Estimated by a model fitted to DFT

TaC (100) (Fm-3m) on RbBr (110) (Fm-3m) was studied in ML-predicted r2SCAN+rVV10 (remark: this method failed a lab check: work of separation), where its work of separation (WoS) equals 0.43 J/m^2.
Fm-3m YB12(111) on R-3 CaSnO3(0001) was studied in ML-predicted r2SCAN+rVV10 (remark: this method failed a lab check: work of separation), where its work of separation (WoS) equals 0.64 J/m^2.
Li (110) (Im-3m) on Ni3C (01-12) (R-3c) was studied in ML-predicted r2SCAN+rVV10, where its work of separation (WoS) equals 2.66 J/m^2.
Ba3TiS5 (001) (I4/mcm) on LaOBr (001) (P4/nmm) was studied in ML-predicted r2SCAN+rVV10, where its work of separation (WoS) equals 0.46 J/m^2.
Within ML-predicted r2SCAN+rVV10, P63/mmc Mg(0001) on Fm-3m Li3Sb(111) (remark: this method failed a lab check: work of separation) is found to have a work of separation (WoS) of 0.61 J/m^2.
Within ML-predicted r2SCAN+rVV10, RuP2 (001) (Pnnm) on Ag2SO4 (001) (Fddd) is found to have a work of separation (WoS) of 1.45 J/m^2.
Pm-3n V3Si(100) on P3221 SiO2(01-11) was studied in ML-predicted r2SCAN+rVV10 (remark: this method failed a lab check: work of separation), where its work of separation (WoS) equals 2.35 J/m^2.
TaRu (101) (P4/mmm) on BaNb4O6 (001) (P4/mmm) was studied in ML-predicted r2SCAN+rVV10, where its work of separation (WoS) equals 2.56 J/m^2.